Task: estimate the ML-HSE06 hybrid DFT result for glassy Sc0.53Si0.47OxNy (N/(N+O) = 0.12) (remark: a learned potential made the glass).
Answer: estimated band gap including tail states 4.63 eV

Q: What does ML-HSE06 hybrid DFT give for glassy Ge0.1Se0.9 (remark: a learned potential made the glass)?
A: The estimated electronic band gap ignoring tail states is 2.30 eV.

Task: estimate the ML-r2SCAN meta-GGA result for amorphous Si57La43 oxynitride with 8% N (remark: a learned potential made the glass).
Answer: estimated band gap including tail states 3.93 eV

Q: What does ML-HSE06 hybrid DFT give for glassy La0.7Al0.3O1.5 (remark: a learned potential made the glass)?
A: The estimated band gap including tail states is 4.95 eV.

Task: estimate the ML-r2SCAN meta-GGA result for amorphous Si74Ta19Al7 oxide (remark: a learned potential made the glass).
Answer: estimated band gap including tail states 3.97 eV

Task: estimate the ML-HSE06 hybrid DFT result for glassy Ga8Ge16Se76 (remark: a learned potential made the glass).
Answer: estimated electronic band gap ignoring tail states 2.18 eV

Q: What does ML-r2SCAN meta-GGA give for glassy La0.48Si0.3Y0.19Ti0.03OxNy (N/(N+O) = 0.31) (remark: a learned potential made the glass)?
A: The estimated band gap including tail states is 2.91 eV.

Task: estimate the ML-HSE06 hybrid DFT result for glassy Al0.52Si0.33Sc0.15O1.665 (remark: a learned potential made the glass).
Answer: estimated band gap including tail states 5.57 eV

Q: What does ML-r2SCAN meta-GGA give for glassy Sc0.33Ta0.31Si0.27La0.09O1.945 (remark: a learned potential made the glass)?
A: The estimated band gap including tail states is 3.99 eV.

Task: estimate the ML-HSE06 hybrid DFT result for glassy As65S30Se5 (remark: a learned potential made the glass).
Answer: estimated electronic band gap ignoring tail states 2.07 eV

Task: estimate the ML-r²SCAN+D3 result for glassy As12Ga2Se86 (remark: a learned potential made the glass).
Answer: estimated electronic band gap ignoring tail states 1.56 eV

Q: What does ML-HSE06 hybrid DFT give for glassy Si0.47Al0.4Ta0.13O1.865 (remark: a learned potential made the glass)?
A: The estimated band gap including tail states is 5.16 eV.